Surrogate-model predictions

According to surrogate HSE, Mn on Ga's site next to Zr on Zn's site in InGaZnO4 (space group P2/m) (an ordered alloy) has an E_bind (Mn_Ga^+ + Zr_Zn^2+ -> (Mn_Ga–Zr_Zn)^3+, positive means attraction) of -0.45 eV. At the estimated HSE level, Bi on C's site next to S on C's site in C (space group Fd-3m) (remark: shallow levels aren't counted) shows an E(3+/+) - E_VBM of 0.45 eV. At the estimated r²SCAN level, Zr hopping between interstitial positions in diamond-cubic Si (q=+1) shows a migration barrier of 2.3 eV. At the ML-HSE level, a vacant Hf site paired with substitutional C on the Hf site in zircon-type HfO4Si (remark: shallow levels aren't counted) shows an E_CBM - E(2-/4-) of 4.94 eV. At the ML-predicted HSE level, Cu on Ga's site next to Mg on Ga's site in zinc-blende GaAs (space group F-43m) shows an E_bind (neutral pair from neutral constituents, positive means attraction) of 0.16 eV. According to ML-predicted HSE, a vacancy of Ge next to interstitial Na in zinc-blende SiGe (space group F-43m) (an ordered alloy) (remark: shallow levels aren't counted) has an E(-/2-) - E_VBM of 0.76 eV. At the ML-predicted HSE level, a H interstitial paired with substitutional Ni on the Hf site in ferroelectric orthorhombic HfO2 shows an E_bind (Ni_Hf^+ + H_i^+ -> (Ni_Hf–H_i)^2+, positive means attraction) of 0.19 eV. At the ML-predicted HSE level, a H interstitial paired with substitutional Ag on the Zr site in monoclinic O2Zr (space group P21/c, #14) (remark: shallow levels aren't counted) shows an E(+/0) - E_VBM of 0.63 eV. At the surrogate HSE level, Ca on B's site next to interstitial Mn in h-BN (space group P63/mmc) (remark: shallow levels aren't counted) shows an E_CBM - E(+/0) of 2.19 eV. At the ML-predicted HSE level, substitutional Na on the Zr site paired with substitutional Ba on the Hf site in monoclinic HfO4Zr (space group Pc, #7) (an ordered alloy) (remark: shallow levels aren't counted) shows an E(3-/5-) - E_VBM of 2.24 eV. According to surrogate HSE, a Na interstitial paired with substitutional Si on the Sr site in tetragonal O3SrTi (remark: shallow levels aren't counted) has an E(3+/+) - E_VBM of 3.01 eV. According to estimated HSE, a Na interstitial paired with a vacant O site in α-quartz O2Si has an E_bind (Va_O^2+ + Na_i^+ -> (Va_O–Na_i)^3+, positive means attraction) of -1.63 eV. At the ML-predicted r²SCAN level, Ag migration by the interstitial mechanism in Si3N4 (space group P63/m) (β-phase, charge +2) shows a migration barrier of 0.17 eV. At the estimated HSE level, a C interstitial paired with substitutional As on the Ce site in cubic CeO2 shows an E_bind (neutral pair from neutral constituents, positive means attraction) of 2.63 eV. According to ML-estimated r²SCAN, Va_Cd-mediated Ta_Cd diffusion in zinc blende CdTe (q=-2) has a migration barrier of 1.44 eV. At the ML-r²SCAN level, Ni hopping between interstitial positions in β-Ga2O3 (q=0) shows a migration barrier of 0.37 eV.